Estimated by a model fitted to DFT

Within ML-r2SCAN+rVV10, a PdGe(111)/PdTe2(0001) stack is found to have an interfacial work of separation of 1.32 J/m2.

a BaSi2O5(100)/Na2O(111) stack was studied in ML-r2SCAN+rVV10, where its interfacial work of separation equals 0.59 J/m2.

Within ML-r2SCAN+rVV10, a CrB4(001)/MgF2(101) stack (remark: this method failed a lab check: work of separation) is found to have an interfacial work of separation of 1.02 J/m2.

Within ML-r2SCAN+rVV10, a TmIn3(100)/MgB4(101) stack (remark: this method failed a lab check: work of separation) is found to have an interfacial work of separation of 2.33 J/m2.

Within ML-r2SCAN+rVV10, R-3m LiCoO2(10-14) on Cmcm InVO4(011) is found to have an interfacial work of separation of 1.14 J/m2.

Within ML-r2SCAN+rVV10, a ZnF2(100)/TlBr(110) stack is found to have an interfacial work of separation of 0.43 J/m2.

an YNi2(100)/CaMgC2O6(10-14) stack was studied in ML-r2SCAN+rVV10 (remark: this method failed a lab check: work of separation), where its interfacial work of separation equals 0.91 J/m2.

an AlB2(10-11)/hexagonal Co(10-11) stack was studied in ML-r2SCAN+rVV10, where its interfacial work of separation equals 3.91 J/m2.